According to ML-r²SCAN, K3NaSr6Y4Cu2O16 in P-1 has a mean electron effective mass of 17.7 m_e.
At the ML-r2SCAN+rVV10 level, Cs6Au2IBr2Cl in P-1 shows a mean electron effective mass of 0.77 m_e.
According to ML-r²SCAN, tetragonal GaZrSbO6 in P4_2nm has a mean electron effective mass of 0.52 m_e.
At the ML-r2SCAN+U level, PbGeMoO6 in P42nm shows a mean electron effective mass of 2.9 m_e.
At the ML-r2SCAN+rVV10, without spin-orbit coupling, over all directions level, YGaSe3 in R3m shows a mean electron effective mass of 0.177 m_e.
At the ML-r2SCAN+rVV10 level, monoclinic RbSrTaS4 in P2_1/m shows a mean electron effective mass of 1.36 m_e.
At the ML-r²SCAN level, Al2TeO6 in Pnnm shows a mean electron effective mass of 0.51 m_e.
At the ML-r2SCAN+rVV10 level, orthorhombic CuAuSe in Pbcm shows a mean electron effective mass of 0.36 m_e.
According to ML-r2SCAN+U, monoclinic ScCr2SbO8 in Cm has a mean electron effective mass of 5.2 m_e.
At the ML-r²SCAN level, orthorhombic Ga2ZrO5 in Pbam shows a mean electron effective mass of 0.41 m_e.
At the ML-r2SCAN+rVV10 level, tetragonal Ba5As3F in I4/mcm shows a mean electron effective mass of 0.55 m_e.
At the ML-HSE06 with spin-orbit coupling where it matters, over all directions level, rhombohedral Ga3CuSnO7 in R-3c shows a mean electron effective mass of 0.33 m_e.
At the ML-r2SCAN+U level, monoclinic LuFe2CrO6 in P2/c shows a mean electron effective mass of 7.5 m_e.
At the ML-HSE06 with spin-orbit coupling where it matters, over all directions level, tetragonal Li2GaTeS in P4_2/mnm (carriers: electrons) shows a mean electron effective mass of 0.42 m_e.
According to ML-r2SCAN+U, tetragonal RaMo4O8(PO4)2 in I-42m has a mean electron effective mass of 7.1 m_e.
According to ML-r2SCAN, without spin-orbit coupling, over all directions, tetragonal La2NHTe in I-4m2 has a mean electron effective mass of 0.64 m_e.
According to ML-r2SCAN+U, monoclinic MnCrF4 in P2_1/c has a mean electron effective mass of 0.77 m_e.
According to ML-r2SCAN+rVV10, triclinic Mg2TeS in P-1 has a mean electron effective mass of 0.28 m_e.
At the ML-r2SCAN+rVV10 level, triclinic C14H20YN4O12V in P-1 shows a mean electron effective mass of 12.2 m_e.
At the ML-r²SCAN level, cubic Cs2KAlBr6 in Fm-3m shows a mean electron effective mass of 0.38 m_e.
According to ML-r²SCAN, Tl2SnAs2Se5 in Pnna has a mean electron effective mass of 0.40 m_e.
According to ML-r²SCAN, MnTaF6 in C2/m has a mean electron effective mass of 9.1 m_e.
According to ML-r2SCAN+U, monoclinic KCr5O8 in C2/m has a mean electron effective mass of 5.8 m_e.
At the ML-r2SCAN+rVV10 level, monoclinic K3CoSe3 in P2_1/c shows a mean electron effective mass of 14.2 m_e.
According to ML-r²SCAN, monoclinic Dy2Ge2O7 (dysprosium digermanate) in C2/c has a mean electron effective mass of 0.45 m_e.
According to ML-r2SCAN+rVV10, monoclinic SrCaAsAt in P2_1/c has a mean electron effective mass of 0.48 m_e.
At the ML-r2SCAN+U level, cubic perovskite barium plutonate shows a mean electron effective mass of 4.6 m_e.
At the ML-HSE06+SOC level, tetragonal Rh2TeO6 in P4_2/mnm shows a mean electron effective mass of 0.77 m_e.
According to ML-r²SCAN, NaFeAlH6 in P312 has a mean electron effective mass of 1.19 m_e.
At the ML-HSE06 with spin-orbit coupling where it matters, over all directions level, trigonal BiAlCTe in P3m1 shows a mean electron effective mass of 0.220 m_e.
At the ML-r2SCAN+rVV10 level, monoclinic Cd2Se3S in Pm shows a mean electron effective mass of 0.28 m_e.
At the ML-r2SCAN+rVV10 level, monoclinic ScBr2Cl in C2/m shows a mean electron effective mass of 2.42 m_e.